Estimates for ideal, clean interfaces

cubic HfC(100)/trigonal MgAl₂C₂(101̄1) junction
functional: ML-estimated r2SCAN+rVV10
remark: this method failed a lab check: work of separation
work per unit area to separate the interface into two free surfaces: 2.38 J m-2

Pm-3m FeRh(110) on P63/mmc Cd(10-10)
functional: ML-estimated r2SCAN+rVV10
work per unit area to separate the interface into two free surfaces: 2.41 J m-2

cubic TaN(100)/rhombohedral Zr₃O(112̄3) junction
functional: ML-estimated r2SCAN+rVV10
work per unit area to separate the interface into two free surfaces: 3.35 J m-2

orthorhombic SrNbO₃(010)/marcasite-type NiSb₂(110) junction
functional: ML-estimated r2SCAN+rVV10
work per unit area to separate the interface into two free surfaces: 1.81 J m-2

tetragonal Ba₂CaWO₆(001)/cubic CsCl(110) junction
functional: ML-estimated r2SCAN+rVV10
work per unit area to separate the interface into two free surfaces: 0.49 J m-2

cubic GaN(100)/ε-GaSe(0001) junction
functional: ML-estimated r2SCAN+rVV10
work per unit area to separate the interface into two free surfaces: 0.39 J m-2

P213 PtAl(100) on P4/nmm Ta2Se(001)
functional: ML-estimated r2SCAN+rVV10
work per unit area to separate the interface into two free surfaces: 0.96 J m-2

TaN(112̄0) [P6̄2m]/antiperovskite Na₃OCl(100) junction
functional: ML-estimated r2SCAN+rVV10
remark: this method failed a lab check: work of separation
work per unit area to separate the interface into two free surfaces: 1.27 J m-2

NaCl-type ThGe(100)/rock-salt LuN(100) junction
functional: ML-estimated r2SCAN+rVV10
remark: this method failed a lab check: work of separation
work per unit area to separate the interface into two free surfaces: 1.01 J m-2

cubic Nb₃Ge(111)/hexagonal MoS₂(0001) junction
functional: ML-estimated r2SCAN+rVV10
remark: this method failed a lab check: work of separation
work per unit area to separate the interface into two free surfaces: 1.36 J m-2

Cmcm YGe(001) on P6/mmm ThIr5(10-10)
functional: ML-estimated r2SCAN+rVV10
work per unit area to separate the interface into two free surfaces: 3.9 J m-2

cubic ZrN(100)/hexagonal MoC(101̄0) junction
functional: ML-estimated r2SCAN+rVV10
work per unit area to separate the interface into two free surfaces: 3.3 J m-2